# Predictions of a model fitted to DFT for materials that may not exist

When Ti6OV2 (Pnnm) is calculated with ML-r2SCAN meta-GGA, the ρ(300 K) is 179 micro-ohm cm.
When DyH4C8O6 (P-1) is calculated with ML-r2SCAN+rVV10, the compression modulus is 36.8 GPa.
We ran ML-r2SCAN+rVV10 on a-Ge0.39Se0.36Zn0.25 (remark: a learned potential made the glass) and found that its mass density (ρ) is 5.00 g/cm3.
We ran ML-r2SCAN+rVV10 on a neutral vacant Se site (VSe) in K2Zn3Se4 (Ibam) (selenium-rich environment) and found that its ΔEf is 3.22 eV.
We ran ML-r2SCAN meta-GGA on ScZn2Sb (Fm-3m) (remark: without LO-TO splitting) and found that its highest optical phonon frequency at Γ is 204 cm^-1.
When YHfNi2P2 (P63/mmc) is calculated with ML-r2SCAN meta-GGA, the estimated band gap Eg is 0.00 eV.
When the (013) face of BiSbS3 (P21/m) (from the bulk band edges) is calculated with ML-HSE06 hybrid DFT, the ionization energy is 5.75 eV.
We ran ML-HSE06 + SOC on the In0.625Ga0.375As0.5625P0.4375/In0.1875Al0.6875Ga0.125As0.125Sb0.875 interface on InP(001) (remark: this method failed a lab check) and found that its band offset VBM(In0.625Ga0.375As0.5625P0.4375) − VBM(In0.1875Al0.6875Ga0.125As0.125Sb0.875) is -0.68 eV.
We ran ML-r2SCAN+rVV10 on BaAc4As4S (I4/mmm) and found that its estimated band gap Eg is 0.21 eV.
When the CdTe/Cd0.3125Mg0.6875S0.125Te0.875 interface on CdSe0.5Te0.5(001) is calculated with ML-HSE06 + SOC (remark: this method failed a lab check), the band offset CBM(Cd0.3125Mg0.6875S0.125Te0.875) − CBM(CdTe) is 0.47 eV.
We ran ML-r2SCAN meta-GGA on the (-111) surface of SmWO3N (P-1) and found that its surface energy per unit area is 0.87 J/m².
When K10As5O16F24 (P-31m) is calculated with ML-HSE06 hybrid DFT, the estimated band gap Eg is 1.78 eV.